Learned estimates of DFT results for materials that may not exist:

- TiVCu₆ (space group P4/mmm), (111)-oriented surface: ML-r²SCAN+rVV10 WF 4.4 eV
- β-(In₀.₂₅Ga₀.₇₅)₂O₃/β-Ga₂O₃ (substrate: β-Al₀.₅In₀.₅GaO₃(010)): an ML model of a dielectric-dependent hybrid with spin–orbit coupling (remark: this method failed a lab check) ΔE_v (first layer relative to the second layer) 0.0 eV
- Hf₃TiC₃N (space group R3m): ML-DFT-r2SCAN estimated bandgap 0.0 eV
- β-(In₀.₁₂₅Ga₀.₈₇₅)₂O₃/β-AlIn₀.₂₅Ga₀.₇₅O₃ (substrate: β-In₀.₂₅Ga₁.₇₅O₃(010)): an ML model of a dielectric-dependent hybrid with spin–orbit coupling (remark: this method failed a lab check) ΔE_v (first layer relative to the second layer) 0.0 eV
- La₀.₅Y₀.₅Ga₀.₂₅Sc₀.₇₅O₃/LaScO₃ (substrate: Ba₀.₅Ca₀.₅Hf₀.₂₅Sn₀.₇₅O₃(001)): an ML model of a dielectric-dependent hybrid with spin–orbit coupling (remark: this method failed a lab check) ΔE_v (first layer relative to the second layer) 0.0 eV
- Ta₂Si deposited on InGaP₂(110): ML-DFT-r2SCAN interfacial energy per unit area (γ_int) 1.1 J/m2
- Al₂O₃/LuTa interface, with 2 O/nm² at the interface: ML-DFT-r2SCAN (remark: a learned potential made the glass) work of adhesion W_ad for rigid separation 3.7 J/m2
- Cs2Ga2Sb2P15H3 (space group P-1): ML-r²SCAN+rVV10 effective mass of holes 1.4 m₀
- GaAs0.0625Sb0.9375/In0.5625Al0.4375As on In0.25Ga0.75Sb(001): ML-HSE06 with spin–orbit coupling (remark: this method failed a lab check) ΔE_c (second layer relative to the first layer) -0.2 eV
- AlGaAs (Al content 93.75%)/InP (substrate: InP(001)): ML-HSE06 with spin–orbit coupling (remark: this method failed a lab check) ΔE_v (first layer relative to the second layer) 0.1 eV
- Am₂Cu₅B₄O₁₄ (space group P1̄), (111)-oriented surface, from the bulk band edges: ML-DFT-HSE06 ionization potential (IP) 6.4 eV
- Sr₀.₄₁Zr₀.₃₁Hf₀.₂₈Ox glass: ML-r²SCAN with HSE06's shift (remark: a learned potential made the glass; this method failed a lab check) estimated optical band gap (Tauc) 5.3 eV